Approximate values: calculated results with some random noise added.

The entry for a substitutional O impurity at the As site next to the As vacancy in B3 AlAs (remark: the host may rearrange around O_As–v_As(0); the host may rearrange around O_As–v_As(-1); O_As–v_As can rearrange into a lower defect) records the approximate HSE06 (0/−) level relative to the valence band maximum as 1.9 eV.
We report the approximate r²SCAN (+/0) level relative to the valence band maximum for Ag on Zn's site next to interstitial Li in wurtzite ZnO (P63mc) as about -0.2 eV.
The (0/2−) level relative to the valence band maximum for a substitutional O impurity at the As site next to a substitutional Si impurity at the Ga site in zinc-blende GaAs (F-43m, no. 216) (remark: O_As–Si_Ga(-2) has rearranged away from the named sites), according to approximate r²SCAN, is about 1.08 eV.
This section concerns a substitutional Sr impurity at the La site next to the La vacancy in A-type La2O3 (remark: the host may rearrange around Sr_La–v_La(0); the host may rearrange around Sr_La–v_La(-2)), whose (0/2−) level relative to the valence band maximum in approximate HSE06 is 1.54 eV.
Approximate PBE0 (+/0) level relative to the valence band maximum for Mg on Hf's site next to Ta on Hf's site in HfZrO4 (Pc, an ordered alloy) (remark: the host may rearrange around Mg_Hf–Ta_Hf(+1)): about 1.6 eV.
Question: For a substitutional F impurity at the O site next to the N vacancy in sinoite (Si2N2O) (remark: F_O–v_N(0) can rearrange into a lower defect; F_O–v_N can rearrange into a lower defect), what is the (2+/0) level relative to the valence band maximum in approximate PBE0? Answer: 2.34 eV.
The table lists the approximate HSE06 (4+/2+) level relative to the valence band maximum for a substitutional As impurity at the N site next to a substitutional Li impurity at the Ga site in wurtzite GaN (P63mc, no. 186) (remark: As_N–Li_Ga(+4) can rearrange into a lower defect; As_N–Li_Ga(+4) may not be converged; As_N–Li_Ga(+2) can rearrange into a lower defect; As_N–Li_Ga(+2) has rearranged away from the named sites; As_N–Li_Ga can rearrange into a lower defect; a lower state of As_N–Li_Ga(+4) may be missing) as 0.03 eV.
The approximate r²SCAN prediction for the (0/2−) level relative to the valence band maximum of a substitutional Ga impurity at the Al site in α-Al2O3 (remark: some electrons of Ga_Al(-2) may be the host's own) is 5.78 eV.
The (+/−) level relative to the valence band maximum for a substitutional Zr impurity at the Si site next to K in an interstitial position in alpha-quartz SiO2 (P3221, no. 154) (remark: the host may rearrange around Zr_Si–K_i(-1); Zr_Si–K_i(-1) may not be converged), according to approximate r²SCAN, is 5.99 eV.
Question: For the O vacancy next to the O vacancy in HfZrO4 (Pc, no. 7, ordered arrangement of the alloy atoms), what is the (0/2−) level relative to the valence band maximum in approximate PBE0? Answer: about 5.83 eV.
The approximate HSE06 prediction for the (2+/+) level relative to the valence band maximum of Ga on Zr's site next to a vacancy of O in monoclinic ZrO2 (P21/c) is 0.10 eV.
Note that the approximate r²SCAN (0/2−) level relative to the valence band maximum for Cl on Te's site next to N on Te's site in ZnTe (F-43m) (remark: the host may rearrange around Cl_Te–N_Te(-2)) is 1.60 eV.
Here the (+/0) level relative to the valence band maximum for a substitutional Si impurity at the Ga site next to a substitutional Zn impurity at the Ga site in beta-Ga2O3 is given by approximate PBE0 as about 0.8 eV.
According to approximate HSE06, the (0/−) level relative to the valence band maximum for Mg on In's site next to P on In's site in zinc-blende InP (F-43m) equals 1.16 eV.
The approximate r²SCAN value of the (+/−) level relative to the valence band maximum for a substitutional La impurity at the Hf site next to the O vacancy in HfSiO4 (I41/amd, no. 141) is about 2.9 eV.
For Cl on C's site next to P on Si's site in 4H-SiC (P63mc), the (0/−) level relative to the valence band maximum at the approximate HSE06 level of theory is about 3.0 eV.
The approximate r²SCAN number for the (−/2−) level relative to the valence band maximum of a substitutional N impurity at the S site next to a substitutional Nb impurity at the W site in 2H-WS2 (P63/mmc, no. 194) is 0.7 eV.
